BaCaTe4 (P4/nbm), N on Te's site, in the growth that favours it most by ML-r2SCAN+rVV10 with HSE06 band edges (remark: further charges may be stable) => formation energy for E_F in the middle of the band gap 3.55 eV
monoclinic F4 Ga2 O9 (P2_1), Ga vacancy, in the growth that favours it most by ML-r2SCAN with HSE06 band edges (remark: further charges may be stable) => formation energy for E_F in the middle of the band gap 2.72 eV
TiO2 (P3121), interstitial Na, in the growth that favours it most by ML-r2SCAN with HSE06 band edges (remark: further charges may be stable) => formation energy for E_F in the middle of the band gap -1.11 eV
tetragonal Ag1 Cu1 Ge1 Hg1 Te4 (I-4), H interstitial defect by an ML model of the study of a defect (r2SCAN, against HSE06's band edges) (remark: further charges may be stable) => energy of formation of the defect with the Fermi energy at the gap centre, in the growth limit that favours it 1.46 eV
hexagonal Ga1 P1 (P6_3mc), P-on-Ga antisite, in the growth that favours it most by ML-r2SCAN with HSE06 band edges (remark: further charges may be stable) => formation energy for E_F in the middle of the band gap 1.97 eV
monoclinic S1 Te2 Zn3 (Cc), Se replacing S, in the growth that favours it most by ML-r2SCAN+rVV10 with HSE06 band edges (remark: further charges may be stable) => formation energy for E_F in the middle of the band gap -0.02 eV
cubic Ba2 Ga1 O6 Ta1 (Fm-3m), S interstitial defect by an ML model of the study of a defect (r2SCAN, against HSE06's band edges) (remark: further charges may be stable) => energy of formation of the defect with the Fermi energy at the gap centre, in the growth limit that favours it 6.33 eV
tetragonal B1 La1 Nb3 O12 Tl3 (P4/mmm), H interstitial defect by an ML model of the study of a defect (r2SCAN, against HSE06's band edges) (remark: further charges may be stable) => energy of formation of the defect with the Fermi energy at the gap centre, in the growth limit that favours it -0.03 eV
monoclinic Co1 Mn2 S3 (C2/m), Mn-on-Co antisite, in the growth that favours it most by ML-r2SCAN with HSE06 band edges (remark: further charges may be stable) => formation energy for E_F in the middle of the band gap 0.18 eV
InFe2GeIrPbO10 (P1), In vacancy, in the growth that favours it most by ML-r2SCAN with HSE06 band edges (remark: further charges may be stable) => formation energy for E_F in the middle of the band gap 2.05 eV
tetragonal S2 Si1 (I-42d), Al replacing S by an ML model of the study of a defect (r2SCAN, against HSE06's band edges) (remark: further charges may be stable) => energy of formation of the defect with the Fermi energy at the gap centre, in the growth limit that favours it 3.37 eV
Sb2S3 (C2/m), Sb on S's site, in the growth that favours it most by ML-r2SCAN+rVV10 with HSE06 band edges (remark: further charges may be stable) => formation energy for E_F in the middle of the band gap 0.81 eV
GaN (P63mc), Pt on Ga's site by an ML model of the study of a defect (r2SCAN, against HSE06's band edges) (remark: further charges may be stable) => energy of formation of the defect with the Fermi energy at the gap centre, in the growth limit that favours it 6.97 eV
cubic Ba1 Sr3 Te4 (Pm-3m), La replacing Sr by an ML model of the study of a defect (r2SCAN, against HSE06's band edges, with one trapped carrier's self-interaction removed) (remark: further charges may be stable) => energy of formation of the defect with the Fermi energy at the gap centre, in the growth limit that favours it -0.72 eV
rhombohedral Pt1 S2 (R-3m), F replacing S, in the growth that favours it most by ML-r2SCAN+rVV10 with HSE06 band edges (remark: further charges may be stable) => formation energy for E_F in the middle of the band gap 1.15 eV
GeSi (F-43m), Ga on Si's site by an ML model of the study of a defect (r2SCAN, against HSE06's band edges) (remark: further charges may be stable) => energy of formation of the defect with the Fermi energy at the gap centre, in the growth limit that favours it 0.01 eV
orthorhombic O8 Sn3 Ti1 (Immm), H interstitial defect, in the growth that favours it most by ML-r2SCAN with HSE06 band edges (remark: further charges may be stable) => formation energy for E_F in the middle of the band gap -0.15 eV
tetragonal O3 Pb1 Ti1 (P4mm), Pb self-interstitial, in the growth that favours it most by ML-r2SCAN with HSE06 band edges (remark: further charges may be stable) => formation energy for E_F in the middle of the band gap 4.81 eV
tetragonal B2 C2 Sr1 (I4/mcm), As replacing B, in the growth that favours it most by ML-r2SCAN with HSE06 band edges (remark: further charges may be stable) => formation energy for E_F in the middle of the band gap 2.67 eV
TiSnO3 (P21/m), Al on Sn's site, in the growth that favours it most by ML-r2SCAN+rVV10 with HSE06 band edges (remark: further charges may be stable) => formation energy for E_F in the middle of the band gap 1.56 eV
triclinic F1 O3 Ta1 Zn1 (P-1), F vacancy, in the growth that favours it most by ML-r2SCAN with HSE06 band edges (remark: further charges may be stable) => formation energy for E_F in the middle of the band gap -0.17 eV
monoclinic C3 K1 N3 O4 (P2_1/m), Na interstitial defect by an ML model of the study of a defect (r2SCAN, against HSE06's band edges) (remark: further charges may be stable) => energy of formation of the defect with the Fermi energy at the gap centre, in the growth limit that favours it 0.83 eV
cubic Ga2 O4 Zn1 (Fd-3m), Zn self-interstitial, in the growth that favours it most by ML-r2SCAN with HSE06 band edges (remark: further charges may be stable) => formation energy for E_F in the middle of the band gap 1.25 eV
Cs2PtAs2S6 (P-4), As vacancy, in the growth that favours it most by ML-r2SCAN with HSE06 band edges (remark: further charges may be stable) => formation energy for E_F in the middle of the band gap 1.35 eV
cubic O8 Pb1 Sr7 (Fm-3m), H interstitial defect by an ML model of the study of a defect (r2SCAN, against HSE06's band edges) (remark: further charges may be stable) => energy of formation of the defect with the Fermi energy at the gap centre, in the growth limit that favours it 1.02 eV
tetragonal Cd1 Te4 Zn3 (P-4m2), Zn vacancy, in the growth that favours it most by ML-r2SCAN+rVV10 with HSE06 band edges (remark: further charges may be stable) => formation energy for E_F in the middle of the band gap 0.38 eV
rhombohedral B6 Ca1 Hf1 O18 Sr6 (R-3), Nb replacing Hf, in the growth that favours it most by ML-r2SCAN with HSE06 band edges (remark: further charges may be stable) => formation energy for E_F in the middle of the band gap 0.86 eV
Sb2Te3 (C2/m), Fe on Sb's site, in the growth that favours it most by ML-r2SCAN+rVV10 with HSE06 band edges (remark: further charges may be stable) => formation energy for E_F in the middle of the band gap 0.46 eV
monoclinic Ca1 O4 Zn3 (Cm), N replacing O, in the growth that favours it most by ML-r2SCAN with HSE06 band edges (remark: further charges may be stable) => formation energy for E_F in the middle of the band gap 2.12 eV
monoclinic Ge2 Se5 Sr2 (P2_1/c), F replacing Se, in the growth that favours it most by ML-r2SCAN+rVV10 with HSE06 band edges (remark: further charges may be stable) => formation energy for E_F in the middle of the band gap 1.12 eV
Li2TaNbO6 (R3), Hf on Ta's site, in the growth that favours it most by ML-r2SCAN with HSE06 band edges (remark: further charges may be stable) => formation energy for E_F in the middle of the band gap 0.22 eV
monoclinic As1 In1 O3 (C2/m), O-on-In antisite, in the growth that favours it most by ML-r2SCAN+rVV10 with HSE06 band edges (remark: further charges may be stable) => formation energy for E_F in the middle of the band gap 4.45 eV